- YLi2Ag2B in P4/mmm: ML-DFT-r2SCAN interband ε2 (5 eV) 4.01